Machine-learning estimates, not calculations

Crystal & Functional & Remark & Work of separation [J/m²] \\
\hline
film of Mo(110) on GaTe(20-1) & ML-predicted r2SCAN+rVV10 & this method failed a lab check: work of separation & 1.3 \\
Pm-3m YMg(110) on Cmc21 Bi2GeO5(100) & ML-predicted r2SCAN+rVV10 & this method failed a lab check: work of separation & 3.88 \\